Calculated results with some random noise added

According to approximate HSE, C on O's site next to Sr on Hf's site in monoclinic HfO2 (P21/c) has a binding energy (positive if they attract) (C_O(-1) + Sr_Hf(-2) → C_O–Sr_Hf(-3)) of -0.57 eV. At the approximate HSE level, Ca on Al's site next to Ca on Al's site in wurtzite AlN (P63mc) shows a transition level above valence band (-1/-2) of 1.47 eV.